Machine-learning estimates for known or invented materials (not simulated directly):

Formula & Space group & Theory & Static dielectric constant \\
\hline
Tl2Co4O9 & C2/m & ML-r²SCAN & 15.3 \\
SrSBr & Cmce, No. 64 & ML-r²SCAN & 8.3 \\
Mg5OS4 & I-4m2, No. 119 & ML-r2SCAN+rVV10 & 7.5 \\
RbCuCl3 & P1 & ML-r2SCAN+rVV10 and HSE06 & 6.47 \\